Machine-learning estimates, not calculations

- film of Ti3Al(0001) on Pd2B(101): ML-r2SCAN+rVV10 interfacial work of separation 4.4 J/m^2
- film of In(110) on TiW(100) [bcc (100)]: ML-r2SCAN+rVV10 interfacial work of separation 3 J/m^2
- film of Pt(111) on BaHBr(001): ML-r2SCAN+rVV10 (remark: this method failed a lab check: work of separation) interfacial work of separation 0.8 J/m^2
- interface between La(111) and PbWO4(001): ML-r2SCAN+rVV10 (remark: this method failed a lab check: a work of adhesion's change between two substrates) interfacial work of separation 1.4 J/m^2
- film of V3Sb(100) on Rb2PtCl6(100): ML-r2SCAN+rVV10 (remark: this method failed a lab check: work of separation) interfacial work of separation 1.4 J/m^2
- film of WSi2(001) on Bi2Ru2O7(100): ML-r2SCAN+rVV10 interfacial work of separation 2.6 J/m^2
- film of B(10-11) on cubic GeTe(111): ML-r2SCAN+rVV10 interfacial work of separation 1.9 J/m^2
- I4/mcm Zr2Ni(211) on R-3m Bi(01-12): ML-r2SCAN+rVV10 interfacial work of separation 2.5 J/m^2